# Output of a DFT surrogate for materials that may not exist

ML-r2SCAN+D3 predicts that amorphous As47Ge12Se28Te13 (remark: a learned potential made the glass) has an estimated band gap excluding tail states of 1.4 eV.

ML-r²SCAN predicts that a neutral O vacancy defect in cadmium zirconium oxide (CdZr2O5) (space group Cmcm) (oxygen-rich environment) has a defect formation enthalpy ΔH_f of 4.7 eV.

ML-HSE predicts that a Ni atom occupying an As lattice site in As2Te3 (space group C2/m) (remark: further charges may be stable) has a (0/-1) charge transition level above the VBM of 0.2 eV.

ML-HSE gives francium potassium lanthanum fluoride (Fr2KLaF6) (space group Fm-3m) an estimated energy gap of 8.1 eV.

ML-r²SCAN gives the (001) surface of BaCa(GeO3)2 (space group P21/m) an E_surf of 0.6 J/m².

ML-r²SCAN predicts that Be2Co8Ge21Pd35Pt (space group I4/mmm) has a ΔE_f of -0.3 eV atom⁻¹.

ML-r²SCAN gives sodium tantalum germanide (NaTaGe2) (space group P21/m) a ΔE_f of -0.2 eV atom⁻¹.

ML-HSE gives glassy As21Ga59Si20 (remark: a learned potential made the glass) an estimated band gap excluding tail states of 2.0 eV.

ML-r²SCAN predicts that lanthanum niobium oxide (La2NbO4) (space group I4/m) has an estimated energy gap of 0.4 eV.

ML-r2SCAN+rVV10 predicts that ZnGe2Cl6 (space group C2/c) has an electron band mass of 1.2 m0.

ML-r²SCAN gives intermetallic Pd5Pt3 (space group P63/mcm) a ΔE_f of 0.0 eV atom⁻¹.

ML-r2SCAN+rVV10 gives monolayer ZrS2 on Au(110) an unrelaxed W_sep of 0.8 J/m².